Machine-learning estimates, not calculations

surrogate DFT-HSE06 gives the tantalum-niobium pair (Ta_Hf–Nb_Hf) in polar orthorhombic HfO2 (Pca21) (remark: shallow levels aren't counted) a transition level (3-/4-) below E_c of 0.68 eV. surrogate DFT-HSE06 predicts that bromine diffusing interstitially in CaF2 (Fm-3m) (fluorite-type, q = -1) has a migration barrier of 0.86 eV. estimated DFT-HSE06 predicts that Fe on Zn's site next to Hf on Zn's site in InGaZnO4 (P2/m) (an ordered alloy) (remark: shallow levels aren't counted) has a triple donor level (3+/2+) above E_v of 1.46 eV. ML-estimated DFT-HSE06 predicts that the chlorine-scandium pair (Cl_i–Sc_Si) in 4H-SiC (P63mc) (remark: shallow levels aren't counted) has a donor level (1+/0) above E_v of 0.34 eV. estimated DFT-HSE06 predicts that the sodium-calcium pair (Na_i–Ca_Y) in cubic Y2O3 (Ia-3) (remark: shallow levels aren't counted) has a donor level (1+/0) above E_v of 0.37 eV. estimated DFT-HSE06 gives Be on B's site next to K on B's site in cubic BAs (F-43m) a binding energy E_b (neutral pair from neutral constituents, positive means attraction) of 0.71 eV. estimated DFT-HSE06 gives Be on Al's site next to interstitial Fe in α-Al2O3 (R-3c) a binding energy E_b (Fermi energy at the conduction band edge, positive means attraction) of 0.46 eV. ML-estimated DFT-HSE06 predicts that the sodium-cobalt pair (Na_i–Co_i) in Si (remark: shallow levels aren't counted) has a double donor level (2+/1+) above E_v of 0.71 eV. ML-estimated DFT-HSE06 predicts that cobalt diffusing interstitially in ZrO2 (P21/c) (monoclinic, q = +3) has a migration barrier of 3.37 eV. estimated DFT-HSE06 predicts that the nitrogen-hafnium pair (N_O–Hf_Sn) in tetragonal SnO has a binding energy E_b (Fermi energy at mid-gap, positive means attraction) of -0.01 eV. ML-estimated DFT-HSE06 gives As on In's site next to interstitial N in zinc-blende InP (F-43m) (remark: shallow levels aren't counted) a donor level (1+/0) above E_v of 1.1 eV. estimated DFT-r2SCAN gives tellurium-vacancy-assisted migration of tellurium-site silicon in ZnTe (q = -2) a migration barrier of 2.1 eV. ML-estimated DFT-HSE06 gives the silicon-scandium pair (Si_Zr–Sc_Hf) in ZrHfO4 (Pc) (ordered arrangement of the alloy atoms) a binding energy E_b (Sc_Hf^{1-} + Si_Zr^{1-} -> (Sc_Hf–Si_Zr)^{2-}, positive means attraction) of 0.06 eV. ML-predicted DFT-HSE06 predicts that the phosphorus-niobium pair (P_Si–Nb_Si) in sinoite (Si2N2O) has a binding energy E_b (neutral pair from neutral constituents, positive means attraction) of 2.34 eV. estimated DFT-HSE06 predicts that the scandium-gold pair (Sc_Ge–Au_Si) in zinc-blende SiGe (ordered arrangement of the alloy atoms) (remark: shallow levels aren't counted) has a donor level (1+/0) above E_v of 0.02 eV. ML-DFT-HSE06 predicts that Te on O's site next to a vacancy of O in α-quartz SiO2 (P3221) (remark: shallow levels aren't counted) has an acceptor level (0/1-) below E_c of 0.62 eV.